| compound | symmetry | case | functional | remark | result |
|---|---|---|---|---|---|
| Mn (manganese) | P4₁32 | Sb at infinite dilution | ML-r2SCAN meta-GGA | - | enthalpy of solution from the pure element -0.15 eV |
| MgAgYSe₃ | P2₁/m | - | ML-r2SCAN meta-GGA | without LO-TO splitting | maximum zone-center phonon frequency (no LO-TO splitting) 247 cm-1 |
| amorphous Al76Ba24 oxide | - | - | ML-r2SCAN meta-GGA | a learned potential made the glass | static relative permittivity 9.8 |
| S₆₇Ge₂₄Y₉ glass | - | - | ML-r2SCAN+D3 | a learned potential made the glass | ΔE_form -0.48 eV atom⁻¹ |